Surrogate-model predictions

Q: What does ML-predicted r2SCAN+rVV10 give for the MnP-type PtSi (111)/Ir (001) interface (remark: this method has passed no lab check, and failed one on pairs that react)?
A: The work of separation is 4.23 J/m².